Estimated by a model fitted to DFT

compound	functional	remark	W_sep [J/m2]
Y4C5 (110) with an indium (001) overlayer	ML-r2SCAN+rVV10	-	1.4
dicesium trisulfide (010) with a CZTS (100) overlayer	ML-r2SCAN+rVV10	-	0.3
silver (100) with a technetium (0001) overlayer	ML-r2SCAN+rVV10	-	2.9
hexagonal gallium nitride (0001)A with a nickel ditelluride (0001) overlayer	ML-r2SCAN+rVV10	this method failed a lab check: work of separation	1.1
cubic carbon (100) with a LaRh2 (100) overlayer	ML-r2SCAN+rVV10	this method failed a lab check: work of separation	4.8
iridium (001)–Ti-terminated Mn5Si3-structured pentatitanium trisilicide (0001) interface	ML-r2SCAN+rVV10	this method has passed no lab check, and failed one on pairs that react	5.4
zinc ferrite (100) with a diplatinum silicide (100) overlayer	ML-r2SCAN+rVV10	this method failed a lab check: work of separation	1.9
sodium (110)–O-terminated delafossite-structured PdCoO2 (0001) interface	ML-r2SCAN+rVV10	this method has passed no lab check, and failed one on pairs that react	3.4